Approximate values from a learned model for known or invented materials (not calculations)

- orthorhombic Ba3InSi3 [Imm2, #44]: ML-r²SCAN plasma frequency 2.10 eV
- BaxSr1−xHfO3 (x = 0.5)/BaxCa1−xZrO3 (x = 0.5) heterojunction, coherently strained to (001)-oriented Ca0.5Pb0.5HfO3: an ML model of a dielectric-dependent hybrid + SOC (remark: this method failed a lab check) electron barrier from the first layer into the second -0.46 eV
- amorphous gallium aluminum oxynitride (Al/(Ga+Al) = 0.28, N/(N+O) = 0.27): ML-r²SCAN (remark: a learned potential made the glass) estimated gap with tail states 2.57 eV
- triclinic Rb4Re6(CN)4S9 [P-1, #2]: ML-r²SCAN+rVV10 hole mass 5.1 m_e